# Surrogate-model predictions for materials that may not exist (not calculations)

* tetragonal In2ScLa (P4/mmm): ML-r²SCAN predicted band gap 0.00 eV
* Be4TiN4 (P-1), Au on Ti's site: ML-HSE06 (remark: further charges may be stable) transition level above valence band (0/-1) 1.63 eV
* P3121 Te(10-10) on Fm-3m Cs2PtCl6(110): ML-r2SCAN+rVV10 (remark: this method failed a lab check) work of separation 0.18 J/m²
* orthorhombic Ti4HfSr4Ge7O28 (Pmmn): ML-r²SCAN predicted band gap 3.58 eV
* Pr3CoP3AuS5 (P422): ML-r²SCAN mean lattice thermal conductivity with one isotope of each element at 300 K by the Boltzmann equation in r2SCAN 1.64 W/(m K)
* orthorhombic RbH2AsO4 (Fdd2): ML-r²SCAN mean electron mass 0.52 m_e
* CaTh2C3 (Pnma), (010) surface: ML-r²SCAN surface energy 0.97 J/m2
* KNbO3/YInO3 on SrTiO3(001): an ML model of a dielectric-dependent hybrid + spin-orbit coupling (remark: this method failed a lab check) electron barrier from the first layer into the second 2.16 eV
* triclinic Ir5Cs2O10 (P-1), V_O⁰, O-rich: ML-r²SCAN defect formation energy 2.79 eV
* VP4 on diamond(001): ML-r²SCAN interface energy 3.77 J/m²
* dicobalt silicide/silicon(100), with W segregated at the interface: ML-r2SCAN with HSE06 band edges (remark: this method failed a lab check) electron barrier 0.58 eV
* largely disordered NiY–a-ZrO2 interface: ML-r²SCAN (remark: a learned potential made the glass; this method failed a lab check) effective work function 3.52 eV
* aluminum(001)/magnesium fluoride (101) interface: ML-r2SCAN+rVV10 with HSE06 band edges electron barrier 2.68 eV
* In0.25Al0.75P–Zn0.75Mg0.25S0.5625Se0.4375 heterointerface, (001) orientation, at the in-plane lattice constant of GaAs: ML-HSE06 + spin-orbit coupling (remark: this method failed a lab check) hole barrier from the first layer into the second 0.63 eV
* cubic GaNiRu2 (Fm-3m): ML-GW (G₀W₀@r2SCAN) predicted band gap 0.13 eV
* rhombohedral InSc2Mg2Si2C (R-3m): ML-HSE06 predicted band gap 0.00 eV
* La8NiSn2 (C2/m): ML-r²SCAN bulk modulus 37.8 GPa
* tetragonal AuPt3 (P4/nmm): ML-r²SCAN phonon-limited resistivity at 300 K 10.6 μΩ cm
* trigonal Tl2KCsTe2 (P-3m1): ML-HSE06 predicted band gap 1.73 eV
* PtPbAg2 (I4/mmm), (001) surface: ML-r²SCAN work function 4.04 eV
* tetragonal Ca2Pd13 (P-4m2): ML-r²SCAN bulk modulus 140 GPa
* orthorhombic In9Te3Br14Cl7 (Fdd2): ML-r2SCAN+rVV10 mean electron mass 0.55 m_e
* osmium(0001)/single-layer α-In2Se3 (octahedral indium down) junction: ML-r2SCAN+rVV10 unrelaxed work of separation 2.54 J/m²
* amorphous Si51Cu49 oxynitride with 44% N: ML-r²SCAN (remark: a learned potential made the glass) static dielectric constant 9.2